Compound; Theory; Remark; Estimated Tauc-plot optical bandgap [eV]
amorphous zirconium-phosphorus-selenium (41 at.% Zr, 6 at.% P and 53 at.% Se); ML-r²SCAN with HSE06's shift; "a learned potential made the glass; this method failed a lab check"; 2.2
amorphous As21Ge3Se74S2; ML-r²SCAN with HSE06's shift; "a learned potential made the glass; this method failed a lab check"; 1.5
amorphous Ge27Y17Zn31Te25; ML-r²SCAN with HSE06's shift; "a learned potential made the glass; this method failed a lab check"; 1.3
a-Ge-Mg-Si-O (cation ratio Ge:Mg:Si = 43:40:17); ML-r²SCAN with HSE06's shift; "a learned potential made the glass; this method failed a lab check"; 4.5
a-Te-Sr-Al-O (cation ratio Te:Sr:Al = 69:27:4); ML-r²SCAN with HSE06's shift; "a learned potential made the glass; this method failed a lab check"; 3.8
amorphous Si91Co9 oxynitride with 70% N; ML-r²SCAN with HSE06's shift; "a learned potential made the glass; this method failed a lab check"; 4.0
a-Si24.9Hf8.7B2.5O49.8N14.1; ML-r²SCAN with HSE06's shift; "a learned potential made the glass; this method failed a lab check"; 4.8
amorphous indium-silicon-selenium (14 at.% In, 13 at.% Si and 73 at.% Se); ML-r²SCAN with HSE06's shift; "a learned potential made the glass; this method failed a lab check"; 1.6
amorphous tungsten-germanium-sulfur (71 at.% W, 21 at.% Ge and 8 at.% S); ML-r²SCAN with HSE06's shift; "a learned potential made the glass; this method failed a lab check"; 2.7
a-Si25.3Ti13O32.1N29.6; ML-r²SCAN with HSE06's shift; "a learned potential made the glass; this method failed a lab check"; 3.4
amorphous Ge35Sb20S15Se30; ML-r²SCAN with HSE06's shift; "a learned potential made the glass; this method failed a lab check"; 0.7
amorphous Zn58Y42 oxide; ML-r²SCAN with HSE06's shift; "a learned potential made the glass; this method failed a lab check"; 3.4
a-Ge-B-Sc-Si-O (cation ratio Ge:B:Sc:Si = 37:32:18:13); ML-r²SCAN with HSE06's shift; "a learned potential made the glass; this method failed a lab check"; 5.6
a-Zr-Y-Hf-O (cation ratio Zr:Y:Hf = 54:29:17); ML-r²SCAN with HSE06's shift; "a learned potential made the glass; this method failed a lab check"; 5.2
amorphous Hf-doped Y2O3 (6 cation % Hf); ML-r²SCAN with HSE06's shift; "a learned potential made the glass; this method failed a lab check"; 5.2
amorphous germanium-antimony (39 at.% Ge and 61 at.% Sb); ML-r²SCAN with HSE06's shift; "a learned potential made the glass; this method failed a lab check"; 0.3